A (210)-oriented surface of zirconium nickel tin (ZrNiSn) (space group Pnma) was studied in an ML model of the study of adsorption in HSE06 (starting from r²SCAN's structures), where its adsorption energy of COOH by HSE06 equals -1.87 eV.
La2NiIrGe4 (space group Amm2) was studied in ML-r²SCAN, where its bulk modulus equals 108 GPa.